Machine-learned estimates follow: all values approximate what the named method would give, and none is a calculation or measurement. Some random noise has been added.

ML-HSE06 puts the pairwise binding energy for As occupying one N site in the first coordination shell of Hf at a site normally held by Ga in wurtzite GaN (remark: all defects neutral) at about 0.2 eV.
The short answer is that the ML-r2SCAN relaxed separation work (lower of the values for leaving the impurity on the film or on the substrate) for Ru(0001) on B-ended aluminium diboride-type ZrB2(0001) with a sheet density of 7.7e14 C atoms per cm² trapped beneath the film (remark: not checked against measurements) is 3.3 J/m2.
The binding energy (drop in energy from two distant neutral defects to one neutral pair) obtained with ML-HSE06 for substitutional P on the S site immediately neighbouring one Sr atom in place of a host W atom in bulk 2H-WS2 is 0.7 eV.
Estimated pair binding energy for polar orthorhombic HfO2 with the Ru-on-Hf substitution sitting right next to substitutional Cd on the Hf site (remark: all defects neutral) (ML-HSE06): 1.1 eV.
Property: segregation energy (best interface site versus semiconductor bulk, negative values favour pile-up); system: a single N interstitial at an interface site in the TaNi3/Si(001) stack (remark: an idealized interface); ML-r2SCAN value: about -2.1 eV.
In the case of an overlayer of Ni(111) on Ta-ended TaN(0001) (tungsten carbide structure) with 9.0 atoms/nm² of B at the buried interface (remark: this method has passed no lab check, and failed one on pairs that react), the work of separation (relaxed, with the impurity staying on whichever surface gives the lower energy) from ML-r2SCAN+rVV10 is 5.0 J/m2.
In this work, the binding energy of the added interstitial for the Al interstitial trapped by a vacancy whose nearest neighbours include two Mg in Si (Fd-3m) (remark: all defects neutral) at the ML-HSE06 level is 3.0 eV.
Turning to the Au(001)/rock salt-type TiN(001) interface with 7.5 Cl atoms per square nanometre (remark: this method has passed no lab check, and failed one on pairs that react), the ML-r2SCAN+rVV10 relaxed interfacial work of separation amounts to 0.5 J/m².
Estimated segregation energy (minimum dopant energy over interface sites minus its energy within the semiconductor) for interstitial Li at the interface of amorphous Zr0.7La0.3O1.85 on Si(001) (remark: an idealized interface; a learned potential made the glass) (ML-r2SCAN): -1.9 eV.
Based on ML-HSE06, the neutral complex binding energy for Sn on the Zn sublattice adjacent to H substituting for Te in ZnTe (F-43m) is estimated at 2.4 eV.
This section concerns an interstitial O atom at the interface of ScRh3 (relaxed from COD 2310176) on Si(110) (remark: an idealized interface), whose minimum segregation energy (interface minus semiconductor interior, at the most favourable site) in ML-r2SCAN is -1.1 eV.
The segregation energy (minimum dopant energy over interface sites minus its energy within the semiconductor) that ML-r2SCAN assigns to the PdGe/Si(001) interface with B at an interstitial site (remark: an idealized interface) is -2.8 eV.
In this work, the work of separation (relaxed separated slabs minus the joined interface, per unit area, with the impurity on its preferred side) for the K(110)/Hf-ended HfB2(0001) (aluminium diboride structure) interface after the addition of 11.8 N atoms per square nanometre (remark: not checked against measurements) at the ML-r2SCAN level is 1.27 J/m2.
